ML-r²SCAN+rVV10 with HSE06 band edges predicts that Cd(0001)/Sr-terminated SrHfO₃(010) has an n-type Schottky barrier height of 2.66 eV. ML-r²SCAN+rVV10 with HSE06 band edges gives Pt₃Sn(111)/KBr(001) an n-type Schottky barrier height of 3.01 eV. ML-r²SCAN+rVV10 predicts that a (213̄1) slab of silver selenide Ag₄Se (space group P6̄) has an E_vac − E_F of 4.67 eV. ML-DFT (r2SCAN) predicts that the rubidium thorium iridium oxide Rb₂ThIrO₆ (space group P6̄2c) has an electron band mass of 3.5 m0. ML-r²SCAN+rVV10 with HSE06 band edges predicts that R-3c AlF3(01-12) on R-3c Ga2O3(01-12) has a valence band offset E_v(AlF₃) − E_v(Ga₂O₃) of -2.30 eV. ML-hybrid DFT (HSE06) predicts that the Ba₅Gd₄O₁₀F₂(101̄) surface (space group C2/c) (from the bulk band edges) has a valence band maximum below the vacuum level of 4.57 eV. ML-r²SCAN+rVV10 predicts that ordered NaBr₀.₂₅Cl₀.₇₅ (space group Pm3̄m) has an electron band mass of 0.38 m0. an ML model of the study of adsorption in HSE06 (starting from r²SCAN's structures) predicts that the Hf₃ZrBN₃(110) surface (space group Pm3̄m) has an energy of adsorption of OH from the Heyd–Scuseria–Ernzerhof (HSE06) functional of -1.99 eV.